Properties predicted by machine learning (not calculations):

| compound | space group | system | theory | remark | result |
|---|---|---|---|---|---|
| orthorhombic RbBi3O5 | Cmcm | - | ML-DFT-r2SCAN | - | shear modulus of elasticity 17.7 GPa |
| P4/nmm CaHCl(001) on P-3m1 Ge2Sb2Te5(0001) | - | - | ML-r2SCAN+rVV10 | this method failed a lab check | work of separation 0.22 J/m2 |
| LaCuOSe(100) covered by KMgH3(110) | - | - | ML-r2SCAN+rVV10 with HSE06 band edges | - | barrier height for holes going from the film to the substrate -1.64 eV |
| HfNbN2 | R-3m | neutral N vacancy, N-rich | ML-DFT-r2SCAN | - | E_f 2.30 eV |
| a-Sr-Si-Mg-O (cation ratio Sr:Si:Mg = 47:31:22) | - | - | ML-DFT-r2SCAN | a learned potential made the glass | estimated energy gap including band tails 3.95 eV |
| orthorhombic Cs3NaNi2Cl12 | Pnma | - | ML-DFT-HSE06 | - | estimated electronic band gap 1.54 eV |
| SrZr0.25Sn0.75O3/Ba0.5Sr0.5ZrO3 heterojunction, pseudomorphic on LaGa0.25Sc0.75O3(001) | - | - | an ML model of a dielectric-dependent hybrid + spin-orbit coupling | this method failed a lab check | barrier height for electrons going from the first layer to the second layer 0.21 eV |
| Li2Ga2TiCO8 | R3 | (11-20) surface | ML-DFT-r2SCAN | - | E_surf 0.99 J/m2 |